Estimates for ideal, clean interfaces

| formula | method | remark | result |
|---|---|---|---|
| Fd-3m LaNi2(100) on Pm-3m LaSn3(100) | ML-r2SCAN+rVV10 | - | interface separation energy 2.4 J/m^2 |
| film of Zr (0001) on PtSi (111) | ML-r2SCAN+rVV10 | this method has passed no lab check, and failed one on pairs that react | work of interfacial separation per unit area 4.2 J/m^2 |
| Fd-3m C(110) on I4/mmm Pr2O2Te(103) | ML-r2SCAN+rVV10 | - | interface separation energy 1.4 J/m^2 |
| rhombohedral CuRhO₂ (101̄4)/cubic ZnS (110) interface | ML-r2SCAN+rVV10 | - | interface separation energy 1.1 J/m^2 |